{"compound": "CeCdSbO", "space_group": "#129", "system": "at 300 K", "method": "ML-r2SCAN", "median vg (heat carriers) [km/s]": 1.8}
{"compound": "CaTa2O3(PO4)2", "space_group": "#15", "system": "at 300 K", "method": "ML-r2SCAN", "median vg (heat carriers) [km/s]": 2.8}
{"compound": "Ba2BiFeTe5", "space_group": "#62", "system": "at 300 K", "method": "ML-r²SCAN+rVV10", "median vg (heat carriers) [km/s]": 1.3}
{"compound": "BaAlIO6", "space_group": "#149", "system": "at 300 K", "method": "ML-r2SCAN", "median vg (heat carriers) [km/s]": 2.8}
{"compound": "Rb2CaZr2P6O21", "space_group": "#2", "system": "at 300 K", "method": "ML-r2SCAN", "median vg (heat carriers) [km/s]": 2.1}
{"compound": "SmZnAsO", "space_group": "#166", "system": "at 300 K", "method": "ML-r2SCAN", "median vg (heat carriers) [km/s]": 2.4}
{"compound": "AgMoF6", "space_group": "#2", "system": "at 300 K", "method": "ML-r2SCAN", "median vg (heat carriers) [km/s]": 1.8}
{"compound": "MgCrO2", "space_group": "R-3m", "system": "at 300 K", "method": "ML-r²SCAN+U", "median vg (heat carriers) [km/s]": 4.5}
{"compound": "KBSiS4", "space_group": "#82", "system": "at 300 K", "method": "ML-r²SCAN+rVV10", "median vg (heat carriers) [km/s]": 2.5}
{"compound": "AgRhSeS", "space_group": "#24", "system": "at 300 K", "method": "ML-r2SCAN", "median vg (heat carriers) [km/s]": 1.7}
{"compound": "Cu3PaTe3S", "space_group": "#160", "system": "at 300 K", "method": "ML-r2SCAN", "median vg (heat carriers) [km/s]": 1.6}
{"compound": "K3BiTe3", "space_group": "#198", "system": "at 300 K", "method": "ML-r2SCAN", "median vg (heat carriers) [km/s]": 1.19}
{"compound": "Tl2Ca2Te3", "space_group": "#166", "system": "at 300 K", "method": "ML-r²SCAN+rVV10", "median vg (heat carriers) [km/s]": 1.3}
{"compound": "BeGeAsP", "space_group": "I212121", "system": "at 300 K", "method": "ML-r2SCAN", "median vg (heat carriers) [km/s]": 3.2}
{"compound": "Rb2Ga2Si3O10", "space_group": "#43", "system": "at 300 K", "method": "ML-r2SCAN", "median vg (heat carriers) [km/s]": 1.7}
{"compound": "La2GaScO6", "space_group": "#12", "system": "at 300 K", "method": "ML-r2SCAN", "median vg (heat carriers) [km/s]": 3.0}